Machine-learning estimates, not calculations

We ran surrogate r²SCAN+rVV10 on Cmcm YGe(010) on R-3m Sb(0001) and found that its ideal work of separation (W_sep) is 1.14 J/m^2.
We ran surrogate r²SCAN+rVV10 on I4/mmm MoSi2(110) on F-43m CdSe(111)A (remark: this method failed a lab check: work of separation) and found that its ideal work of separation (W_sep) is 1.18 J/m^2.
When I41/a BaWO4(101) on P63/mmc BaNiO3(10-10) is calculated with surrogate r²SCAN+rVV10, the ideal work of separation (W_sep) is 0.65 J/m^2.
We ran surrogate r²SCAN+rVV10 on NiAl(110)/MnP-structured PdSi(111) (remark: this method has passed no lab check, and failed one on pairs that react) and found that its separation work is 2.49 J/m^2.
When Mo3Si(100) on a BaTe2(101) substrate is calculated with surrogate r²SCAN+rVV10 (remark: this method failed a lab check: work of separation), the ideal work of separation (W_sep) is 2.32 J/m^2.
When CuAl2(110) on a SrCuAs(0001) substrate is calculated with surrogate r²SCAN+rVV10 (remark: this method failed a lab check: work of separation), the ideal work of separation (W_sep) is 0.99 J/m^2.
We ran surrogate r²SCAN+rVV10 on CoAl(110) on a Si2CN4(100) substrate (remark: this method failed a lab check: work of separation) and found that its ideal work of separation (W_sep) is 1.6 J/m^2.
When Ag2BaGeS4(001) on an AuBr(001) substrate is calculated with surrogate r²SCAN+rVV10, the ideal work of separation (W_sep) is 0.24 J/m^2.
We ran surrogate r²SCAN+rVV10 on Ti2AlC(0001) on a Zn2V2O7(111) substrate (remark: this method failed a lab check: work of separation) and found that its ideal work of separation (W_sep) is 3.98 J/m^2.
When WB(001) on a CuCrO2(1-102) substrate is calculated with surrogate r²SCAN+rVV10 (remark: this method failed a lab check: work of separation), the ideal work of separation (W_sep) is 2.18 J/m^2.
When Fm-3m LaTe(100) on P42/mnm RuO2(100) is calculated with surrogate r²SCAN+rVV10, the ideal work of separation (W_sep) is 2.93 J/m^2.
When MgB2(10-10) on an Ir4Si5(10-1) substrate is calculated with surrogate r²SCAN+rVV10, the ideal work of separation (W_sep) is 3.28 J/m^2.
When CuAu(101)/SiO2(111) (α-cristobalite type) is calculated with surrogate r²SCAN+rVV10 (remark: this method failed a lab check: a work of adhesion's change between two substrates), the separation work is 0.51 J/m^2.
When P-3m1 PtTe2(0001) on Fddd RuAl2(001) is calculated with surrogate r²SCAN+rVV10 (remark: this method failed a lab check: work of separation), the ideal work of separation (W_sep) is 1.2 J/m^2.
When Ca(111)/molybdenum disilicide-structured WSi2(001) is calculated with surrogate r²SCAN+rVV10 (remark: this method has passed no lab check, and failed one on pairs that react), the separation work is 2.82 J/m^2.
We ran surrogate r²SCAN+rVV10 on Ba(110)/rutile-structured MgF2(110) (remark: this method failed a lab check: a work of adhesion's change between two substrates) and found that its separation work is 0.57 J/m^2.
We ran surrogate r²SCAN+rVV10 on P63/mmc Re(0001) on R-3m Sr3V2O8(0001) (remark: this method failed a lab check: work of separation) and found that its ideal work of separation (W_sep) is 0.95 J/m^2.
When FePt(100) on a BaSe(100) substrate is calculated with surrogate r²SCAN+rVV10 (remark: this method failed a lab check: work of separation), the ideal work of separation (W_sep) is 1.16 J/m^2.
We ran surrogate r²SCAN+rVV10 on Rh(111)/scheelite-structured LiYF4(101) (remark: this method failed a lab check: a work of adhesion's change between two substrates) and found that its separation work is 0.61 J/m^2.
We ran surrogate r²SCAN+rVV10 on Pm-3m Sc3InN(100) on Fm-3m ZrC(100) and found that its ideal work of separation (W_sep) is 2.26 J/m^2.
When TmMg(100) on an YbHg(110) substrate is calculated with surrogate r²SCAN+rVV10, the ideal work of separation (W_sep) is 2.18 J/m^2.
When Sr(10-11) on a NaBr(100) substrate is calculated with surrogate r²SCAN+rVV10 (remark: this method failed a lab check: work of separation), the ideal work of separation (W_sep) is 0.36 J/m^2.
We ran surrogate r²SCAN+rVV10 on HfIr3(100) on a TiAl3(112) substrate and found that its ideal work of separation (W_sep) is 5.35 J/m^2.
We ran surrogate r²SCAN+rVV10 on P6/mmm BaAg5(10-10) on Pmmn Ag3Sn(001) and found that its ideal work of separation (W_sep) is 1.63 J/m^2.
We ran surrogate r²SCAN+rVV10 on W5Si3(110) on a MgGeN2(100) substrate (remark: this method failed a lab check: work of separation) and found that its ideal work of separation (W_sep) is 2.68 J/m^2.
We ran surrogate r²SCAN+rVV10 on Y2C(10-14) on a Pt2Ge3(100) substrate and found that its ideal work of separation (W_sep) is 2.74 J/m^2.
We ran surrogate r²SCAN+rVV10 on P21/m TaSe3(001) on Pn-3m Cu2O(110) (remark: this method failed a lab check: work of separation) and found that its ideal work of separation (W_sep) is 1.02 J/m^2.
We ran surrogate r²SCAN+rVV10 on Nb5Se4(100) on a HfSi(210) substrate and found that its ideal work of separation (W_sep) is 0.92 J/m^2.
When Pm-3m ScPt(110) on Cmc21 Ca3Ti2O7(100) is calculated with surrogate r²SCAN+rVV10 (remark: this method failed a lab check: work of separation), the ideal work of separation (W_sep) is 1.66 J/m^2.
When CuGaS2(110) on a Ba2TiO4(10-1) substrate is calculated with surrogate r²SCAN+rVV10, the ideal work of separation (W_sep) is 1.19 J/m^2.
When K(111) on a RbLaSe2(0001) substrate is calculated with surrogate r²SCAN+rVV10 (remark: this method failed a lab check: work of separation), the ideal work of separation (W_sep) is 0.49 J/m^2.
We ran surrogate r²SCAN+rVV10 on Pb(001)/TiO2(001) (brookite type) (remark: this method failed a lab check: a work of adhesion's change between two substrates) and found that its separation work is 0.44 J/m^2.